Predictions of a model fitted to DFT for possibly hypothetical materials.

[ML-r²SCAN+rVV10] phosphorene monolayer/TaN (110): unrelaxed work of separation = 3.2 J/m²
[ML-r²SCAN+rVV10] monolayer WSe2 on Zn(0001): unrelaxed work of separation = 0.4 J/m²
[ML-r²SCAN+rVV10] SnSe monolayer/ZrSiSe: unrelaxed work of separation = 0.4 J/m²
[ML-r²SCAN+rVV10] PdS2 monolayer/Ag (111): unrelaxed work of separation = 0.8 J/m²